Note: every value here is a machine-learned estimate of the named method's result; none was calculated or measured. Some random noise has been added.

Note on Zr(0001) bonded to TiSi(110) (FeB structure) with Zr at a dose of 2.7e14 cm^-2 in between (remark: this method has passed no lab check, and failed one on pairs that react): relaxed work of separation (impurity left on the energetically preferred surface) with ML-estimated r2SCAN+rVV10 is 3.2 J/m².
Within the ML-estimated HSE06 approximation, the binding energy (energy released when two neutral defects form a neutral pair) for Ge with interstitial Hf sitting right next to Y on the Ge sublattice takes the value 2.48 eV.
Estimated neutral-state binding energy for a pair of adjacent defects in SrTiO3 (I4/mcm) comprising a single As atom replacing O and a single H atom replacing O (ML-estimated HSE06): about 0.7 eV.
Our ML-estimated r2SCAN estimate of the relaxed adhesion energy (work per area to split the interface, minimized over which surface keeps the impurity) for Rh(111) in contact with Ga2O3(100) (β-gallia structure) across an interface containing 5.7e14 atoms/cm² of B (remark: not checked against measurements) is 1.1 J/m².
In this work, the binding energy (separated minus paired, all defects neutral) for the 1NN complex of a vacancy left by a missing Zn atom with substitutional Cu on the Zn site in ZnSe (F-43m) at the ML-estimated HSE06 level is 0.1 eV.
Property: segregation energy; system: the Na_i defect at the plane of contact between BaSi and Si(001) (remark: an idealized interface); ML-estimated r2SCAN value: -2.3 eV.
Entry for the complex formed when an interstitial Ru atom joins a dopant-vacancy complex of composition Mg4V in Ge (Fd-3m): ML-estimated HSE06 interstitial detachment energy (cost of moving the added interstitial far from the cluster, all species neutral) = about 2.14 eV.
Note on the Ru_i defect and Ru occupying one Sr site side by side in SrTiO3: pair binding strength (energy by which the neutral pair lies below its separate neutral constituents) with ML-estimated HSE06 is 2.63 eV.
Turning to SiGe (F-43m) with substitutional As on the Ge site sitting right next to Ba occupying one Ge site, the ML-estimated HSE06 association energy (energy released on pairing, with all species neutral) amounts to 1.2 eV.
The short answer is that the ML-estimated HSE06 defect binding energy (pair and separate parts all uncharged, positive means bound) for an interstitial Cr atom paired with a single O interstitial at nearest-neighbour distance in Sc2O3 is 4.3 eV.
For a dopant-vacancy complex of composition B2V in germanium with a single W interstitial attached (remark: all defects neutral), ML-estimated HSE06 gives the incremental interstitial binding energy as about 4.8 eV.
Estimated binding energy (energy released when two neutral defects form a neutral pair) for As on the Si sublattice immediately neighbouring an interstitial C atom in SiGe (ML-estimated HSE06): about 0.8 eV.
With the ML-estimated r2SCAN functional, the segregation energy (dopant energy at the best interface site minus that inside the semiconductor) for the B interstitial sitting between the YGa6 film and the Si(001) surface (remark: an idealized interface) works out to about -3.5 eV.
